Learned estimates of DFT results for known or invented materials:

## amorphous Al2O3-HfO2-ZrO2 (molar ratio 63.9:19.7:16.4)
ML-r²SCAN+rVV10 results
remark: a learned potential made the glass
formation energy per atom (E_form): -3.34 eV atom⁻¹

## amorphous HfO2–SiO2–Na2O (77.3 mol% HfO2, 19.6 mol% SiO2, 3.1 mol% Na2O)
ML-r²SCAN+rVV10 results
remark: a learned potential made the glass
formation energy per atom (E_form): -3.53 eV atom⁻¹

## amorphous Ba68Ge28In4
ML-r²SCAN+rVV10 results
remark: a learned potential made the glass
formation energy per atom (E_form): -0.42 eV atom⁻¹

## amorphous H48B22N22C8 at 2.528 g/cm³
ML-r²SCAN+rVV10 results
remark: a learned potential made the glass
formation energy per atom (E_form): -0.24 eV atom⁻¹

## amorphous B49C11H6N34 (mass density 3.464 g cm⁻³)
ML-r²SCAN+rVV10 results
remark: a learned potential made the glass
formation energy per atom (E_form): -0.35 eV atom⁻¹

## amorphous ZnO-Al2O3-SnO2 (molar ratio 92.7:4.2:3.1)
ML-r²SCAN+rVV10 results
remark: a learned potential made the glass
formation energy per atom (E_form): -1.70 eV atom⁻¹

## amorphous Al0.52Hf0.37B0.06Y0.05O1.33N0.24
ML-r²SCAN+rVV10 results
remark: a learned potential made the glass
formation energy per atom (E_form): -3.09 eV atom⁻¹

## amorphous Y2O3–TiO2–SiO2 (51.5 mol% Y2O3, 33.3 mol% TiO2, 15.2 mol% SiO2)
ML-r²SCAN+rVV10 results
remark: a learned potential made the glass
formation energy per atom (E_form): -3.69 eV atom⁻¹

## amorphous Bi2O3-TiO2 (molar ratio 78.6:21.4)
ML-r²SCAN+rVV10 results
remark: a learned potential made the glass
formation energy per atom (E_form): -1.58 eV atom⁻¹

## amorphous As48Se35Sb17
ML-r²SCAN+rVV10 results
remark: a learned potential made the glass
formation energy per atom (E_form): 0.01 eV atom⁻¹

## amorphous Ga37Sb34Se18Te11
ML-r²SCAN+rVV10 results
remark: a learned potential made the glass
formation energy per atom (E_form): -0.19 eV atom⁻¹

## amorphous Sc2O3–Nb2O5 (64 mol% Sc2O3, 36 mol% Nb2O5)
ML-r²SCAN+rVV10 results
remark: a learned potential made the glass
formation energy per atom (E_form): -3.42 eV atom⁻¹